At the ML-r²SCAN+rVV10 with HSE06 band edges level, the monoclinic ZrTe3(001)/monoclinic NdCuS2(001) contact (remark: this method failed a lab check; 4f levels left out) shows a barrier height Φ_Bn of 1.29 eV.
According to ML-r²SCAN+rVV10 with HSE06 band edges, Cmmm Ta5B6(010) on I-42d CuPN2(110) (remark: this method failed a lab check) has a barrier height Φ_Bn of 1.90 eV.
At the ML-r²SCAN+rVV10 with HSE06 band edges level, the hexagonal LaGa2(10-12)/tetragonal CsN3(110) contact (remark: this method failed a lab check) shows a barrier height Φ_Bn of 1.33 eV.
At the ML-r²SCAN+rVV10 with HSE06 band edges level, the tetragonal TaO2(100)/rhombohedral Y6WO12(10-11) contact (remark: this method failed a lab check) shows a barrier height Φ_Bn of 0.44 eV.